Surrogate-model predictions

formula & space group & case & functional & remark & transition level above valence band (0/-1) [eV] \\
\hline
diamond cubic Si & Fd-3m & Ag_Si-Co_Si complex & ML-estimated HSE06 & shallow levels aren't counted & 0.74 \\